AgZnYF6 (space group P-31c), (0001) surface by ML-r²SCAN => surface energy 0.29 J/m²
In<sub>2</sub>O<sub>3</sub>-Ga<sub>2</sub>O<sub>3</sub>-SnO<sub>2</sub> glass (molar ratio 57.3:13.7:29.1) by ML-r²SCAN+rVV10 (remark: a learned potential made the glass) => Young's modulus 113 GPa
Ga<sub>4</sub>ThO<sub>8</sub> (space group C2/m), interstitial C (C<sub>i</sub>) by an ML model of the study of a defect (r²SCAN, against HSE06's band edges) (remark: further charges may be stable) => defect's formation energy in mid-gap, under the growth that favours it 2.94 eV
amorphous Dy0.8Hf0.2O1.6 on Si by ML-r²SCAN with hybrid band edges (remark: a learned potential made the glass; this method failed a lab check; 4f levels left out) => electron barrier 1.60 eV
CsTbMgTe<sub>3</sub> (space group Cmcm) by ML-r²SCAN+rVV10 (remark: 4f levels left out) => predicted band gap 2.04 eV
MnH₂Cl₂ (space group C2/m, No. 12) by ML-r²SCAN+U+rVV10 => mean electron mass 2.07 electron masses
Au(111) on SrHfO3(001) (orthorhombic perovskite structure) by ML-r²SCAN+rVV10 with HSE06 band edges => electron barrier 2.86 eV
Ir<sub>6</sub>Sn<sub>5</sub>B<sub>2</sub> (space group P-62m) by ML-r²SCAN => mean linear thermal expansion at 300 K 8.6 ppm/K
Au(001) on top of CaZrO<sub>3</sub>(001) (orthorhombic perovskite structure) by ML-r²SCAN+rVV10 with HSE06 band edges => electron barrier 2.58 eV
Si<sub>3</sub>La on top of a-SiO<sub>2</sub> by ML-r²SCAN (remark: a learned potential made the glass) => unrelaxed work of separation 1.10 J/m²
Sr<sub>13</sub>Ca<sub>2</sub>Ag<sub>2</sub>N<sub>3</sub> (space group P-6) by ML-r²SCAN+rVV10 => energy of formation -0.35 eV per atom
cubic CaO(100) grown on hexagonal MoSe<sub>2</sub>(0001), lattice match 2 by ML-r²SCAN+rVV10 with HSE06 band edges => valence offset (film less substrate) -0.24 eV
VTe8Pt4 (space group P2) by ML-r²SCAN, quasi-harmonic to first order => mean linear thermal expansion at 300 K by r2SCAN 10.2 10⁻⁶/K
orthorhombic Co<sub>2</sub>Si(001) on tetragonal HfO<sub>2</sub>(101) by ML-r²SCAN+rVV10 with HSE06 band edges (remark: this method failed a lab check) => electron barrier 2.45 eV
Mg(10-10)/1L-MoSSe (S side down) contact by ML-r²SCAN+rVV10 => unrelaxed work of separation 0.71 J/m²
Li2TcBr6 (space group P2) by ML-r²SCAN+rVV10 => predicted band gap 1.67 eV